- Ho5Sb4Se (space group Cccm): ML-r2SCAN+rVV10 (remark: 4f levels left out) predicted Eg 0.0 eV
- YTiC (space group Im-3m): ML-r2SCAN enthalpy of formation -0.4 eV/atom
- TiZn4Si2Ni2O13 (space group I4mm): ML-r2SCAN+U enthalpy of formation -2.0 eV/atom
- In4C2SeS (space group I-4), vacant Se site: ML-HSE06 (remark: further charges may be stable) donor level (+/0) above Ev 0.9 eV
- VCr7Ag8Sn8S32 (space group C2/c): ML-r2SCAN+rVV10 bulk modulus B 76 GPa
- Sr(OH)Br (space group Pnma), Br vacancy: ML-r2SCAN with HSE06 band edges (remark: further charges may be stable) acceptor level (0/-) above Ev 5.4 eV
- C2/c YNbO4(22-1) on Immm V3B4(001): ML-r2SCAN+rVV10 (remark: this method failed a lab check) work of separation 2.6 J/m^2
- Y6Ta2Sb9Rh11 (space group Im-3m): ML-r2SCAN intraband plasma frequency 2.0 eV
- orthorhombic metaboric acid (BO(OH)), neutral vacant B site, in the boron-rich limit: ML-r2SCAN defect formation energy 9.5 eV
- Mg3NiAg2In3 (space group P-62m): ML-r2SCAN intraband plasma frequency 5.6 eV
- La5Sb2Te2 (space group Cmce): ML-r2SCAN+rVV10 bulk modulus B 57 GPa
- GaGe4(01-12) slab (space group P3121): ML-r2SCAN work function 4.6 eV
- SnSe2 (space group P63mc), Sn-site Eu: ML-r2SCAN+rVV10 with HSE06 band edges (remark: further charges may be stable) acceptor level (0/-) above Ev 0.6 eV
- amorphous Bi35W34Ga31 oxide: ML-r2SCAN (remark: a learned potential made the glass) static relative permittivity 14
- Ni2ZrP (space group Fm-3m): ML-HSE06 predicted Eg 0.0 eV
- Os(10-10)/ML BiOI junction: ML-r2SCAN+rVV10 Wad (unrelaxed) 0.8 J/m^2
- InAs/Al0.625Ga0.375As0.125Sb0.875 on GaAs(001): ML-HSE06 + SOC (remark: this method failed a lab check) CBO (second layer relative to the first layer) 0.7 eV
- monolayer InSe on NiSi2(110): ML-r2SCAN+rVV10 with HSE06 band edges (remark: this method failed a lab check) n-type Schottky barrier height 0.5 eV
- Ba4Zr15Zn5Ge (space group I-42m): ML-r2SCAN enthalpy of formation -0.1 eV/atom
- Ba3CaS4 (space group Cmmm): ML-r2SCAN+rVV10 predicted Eg 2.4 eV
- RhGa on Ga2AsP(001): ML-r2SCAN specific interface energy γi 1.0 J/m^2
- Cu3Au(111) deposited on CeO2(111) (fluorite type): ML-r2SCAN+rVV10 with HSE06 band edges n-type Schottky barrier height 0.8 eV
- Sb2AsS2(20-1) (C2/m)/SeO2(100) (P42/mbc) interface: ML-r2SCAN+rVV10 (remark: this method failed a lab check) work of separation 0.2 J/m^2
- a-SiO2/(In,Sn)Ox/a-HfO2 (In:Sn = 75:25 in the interlayer): ML-r2SCAN (remark: a learned potential made the glass; this method failed a lab check; the HfO2 is largely crystalline) Vth shift -0.13 V
- AlAs/InP heterojunction, pseudomorphic on In0.35Ga0.65As(110): ML-HSE06 + SOC (remark: this method failed a lab check) CBO (second layer relative to the first layer) -0.4 eV
- V3Zn4Ru2S4 (space group Amm2), pair of Ru_S and S_Ru antisite defects, charge: 0: ML-r2SCAN+rVV10 site-exchange energy for two neighboring atoms 2.2 eV
- Y4HgS2 (space group Cmcm): ML-r2SCAN+rVV10 enthalpy of formation -1.5 eV/atom
- NiMo2O5 (space group P-1): ML-r2SCAN+U predicted Eg 0.8 eV
- BaZnTeS (space group R3m): ML-rev-vdW-DF2 predicted Eg 1.2 eV
- K2B2Pd2F13 (space group P21/c): ML-r2SCAN+rVV10 enthalpy of formation -2.5 eV/atom
- Sr(SON)2 (space group C2/c), N-on-S antisite defect: ML-r2SCAN with HSE06 band edges (remark: further charges may be stable) acceptor level (0/-) above Ev 1.8 eV
- SmZnAsO (space group P4/nmm): ML-r2SCAN+U bulk modulus B 81 GPa